Rough figures, taken from calculations and perturbed at random

wurtzite GaN (space group P63mc), complex of a C atom occupying a N site and substitutional P on the N sublattice
functional: approximate HSE06
reaction energy gain for C_N(0) + P_N(0) → C_N–P_N(0): 0.31 eV

bixbyite Sc2O3, F_O-V_Sc pair
functional: approximate HSE06
pair binding energy for a Fermi level at the conduction band's bottom: 0.62 eV

Ge (space group Fd-3m), Cl migration by the interstitial mechanism, diamond-cubic, charge +1
functional: approximate HSE06
migration barrier (in all three dimensions): 2.31 eV

monoclinic HfO2, Y on Hf's site next to interstitial F
functional: approximate HSE06
remark: Y_Hf–F_i(+1) can rearrange into a lower defect; Y_Hf–F_i(+1) is lower with its parts further apart; the host may rearrange around Y_Hf–F_i(+1); a lower state of Y_Hf–F_i(+1) may be missing; Y_Hf–F_i(0) can rearrange into a lower defect; the host may rearrange around Y_Hf–F_i(0); Y_Hf–F_i can rearrange into a lower defect
+1/0 charge-state transition energy above the VBM: 0.74 eV

crystalline InGaZnO4, with Ga and Zn ordered in rows, W_In-V_Ga pair
functional: approximate HSE06
remark: W_In–v_Ga can rearrange into a lower defect; v_Ga can rearrange into a lower defect
binding energy (positive if they attract) (W_In(+2) + v_Ga(-3) → W_In–v_Ga(-1)): 2.31 eV

monoclinic ZrO2 (space group P21/c), Sr on the Zr sublattice with one N atom in place of a host O atom as its nearest neighbour
functional: approximate HSE06
binding energy (attraction positive) for N_O(+4) + Sr_Zr(-2) → N_O–Sr_Zr(+2): 2.57 eV

diamond cubic Si, complex of Sb at a Si site and a Cl atom at an interstitial site
functional: approximate HSE06
remark: Sb_Si–Cl_i(+2) is lower with its parts further apart
transition level above valence band (+2/0): 0.8 eV

4H-SiC, O_C-Sc_Si pair
functional: approximate HSE06
complex binding energy for total charge 0: 2.23 eV

wurtzite AlN, complex of a Ca atom occupying an Al site and S on the N site
functional: approximate HSE06
binding energy with pair and constituents neutral: 4.93 eV

monoclinic Ga2O3, nearest-neighbor pair of Zr on the Ga site and a Fe atom occupying a Ga site
functional: approximate HSE06
fixed-charge binding energy (q = 0): 1.03 eV

GeO2 (space group P3121), interstitial Hf diffusion, α-quartz, charge +2
functional: approximate r2SCAN
remark: The program warned of excitonic_instability at the lowest form or on the highest hop, so an electronic state may not be the lowest; At the highest saddle the closed shell isn't the lowest electronic state
migration barrier (along [0 0 1]): 2.42 eV

hexagonal La2O3, H_i defect next to one Ge atom in place of a host La atom
functional: approximate HSE06
remark: some electrons of Ge_La–H_i(-3) may be the host's own; the host may rearrange around Ge_La–H_i(-3)
binding energy for Ge_La(-2) + H_i(-1) → Ge_La–H_i(-3): 0.54 eV

wurtzite ZnO, substitutional Cu on the Zn site adjacent to the In-on-Zn substitution
functional: approximate HSE06
+1/0 level relative to the VBM: 2.06 eV

ZB GaAs, complex of a vacant Ga site and the Sn_Ga substitutional defect at nearest-neighbour separation
functional: approximate HSE06
remark: Sn_Ga–v_Ga can rearrange into a lower defect; v_Ga can rearrange into a lower defect
pair binding energy for a Fermi level at the conduction band's bottom: 1 eV

diamond, Sn-on-C substitution adjacent to the C monovacancy
functional: approximate HSE06
+1/0 charge-state transition energy above the VBM: 0.34 eV

Y2O3, C(O) diffusing via V(O) [0], bixbyite
functional: approximate r2SCAN
hopping barrier for long-range diffusion (in all three dimensions): 2.86 eV

α-quartz SiO2 (space group P3221), complex of Al substituting for Si and N substituting for O
functional: approximate HSE06
binding energy for Al_Si(-1) + N_O(0) → Al_Si–N_O(-1): 0.02 eV

zinc-blende InP, tin atom occupying an indium site next to tin at an indium site
functional: approximate HSE06
equilibrium binding energy at the conduction band's bottom: -0.33 eV

BN (space group F-43m), complex of Mg at a B site and substitutional O on the N sublattice
functional: approximate HSE06
remark: at or just beyond a band edge in HSE06
transition level above valence band (0/-2): 5.56 eV

HfZrO4 (space group Pc), Mg_Hf substitution next to tungsten at a hafnium site, an ordered alloy
functional: approximate HSE06
energy gain upon Mg_Hf(-2) + W_Hf(+2) → Mg_Hf–W_Hf(0): 0.65 eV

Al2O3 (space group R-3c), Mn migration by the interstitial mechanism, corundum, charge +3, unpaired electrons: 2
functional: approximate HSE06
remark: If the spin changes on the way, to 4 unpaired electrons, the barrier in r2SCAN could be as low as 2.45 eV; In HSE06 the form with 4 unpaired electrons is 0.11 eV lower, and its own barrier is 2.27 eV
kinetic barrier to long-range diffusion (in all three dimensions): 3.66 eV

BeO (space group P63mc), C migration by the vacancy mechanism, wurtzite, on O's site, paired with a vacancy of O, charge 0
functional: approximate r2SCAN
hopping barrier for long-range diffusion (within the (0 0 1) plane): 2.84 eV